Estimates for ideal, clean interfaces

P63/mmc Er(10-11) on P42/nmc ZrO2(101) was studied in estimated r2SCAN+rVV10 (remark: this method failed a lab check: work of separation), where its separation work equals 2.3 J/m^2.
Sb(0001)/Fe(110) was studied in estimated r2SCAN+rVV10, where its separation work equals 1.8 J/m^2.
KNdS$_{2}$(0001)/Sr$_{2}$NI(0001) was studied in estimated r2SCAN+rVV10, where its separation work equals 0.3 J/m^2.
YGe$_{3}$(010)/AlB2-type YSi$_{2}$(10-10) was studied in estimated r2SCAN+rVV10, where its separation work equals 2.2 J/m^2.
Within estimated r2SCAN+rVV10, CuS$_{2}$(100)/Ni$_{3}$Sn$_{4}$(001) is found to have a separation work of 1.2 J/m^2.
Fm-3m AcH2(110) on P42/nmc HfO2(001) was studied in estimated r2SCAN+rVV10 (remark: this method failed a lab check: work of separation), where its separation work equals 1.2 J/m^2.
Cs$_{2}$PtC$_{2}$(10-10)/SiO$_{2}$(101) [P4$_{1}$2$_{1}$2] was studied in estimated r2SCAN+rVV10, where its separation work equals 1 J/m^2.
HoTl(111)/PdTe$_{2}$(0001) was studied in estimated r2SCAN+rVV10, where its separation work equals 2.1 J/m^2.
Within estimated r2SCAN+rVV10, IrSb$_{3}$(110)/c-BN(110) is found to have a separation work of 0.9 J/m^2.
P63/mmc Hf(10-10) on Fm-3m NdSb(100) was studied in estimated r2SCAN+rVV10, where its separation work equals 2 J/m^2.
Within estimated r2SCAN+rVV10, Ni(100)/SrMg(100) is found to have a separation work of 2.8 J/m^2.
Bi$_{3}$Se$_{4}$(0001)/Nb$_{3}$B$_{4}$(101) was studied in estimated r2SCAN+rVV10, where its separation work equals 2.4 J/m^2.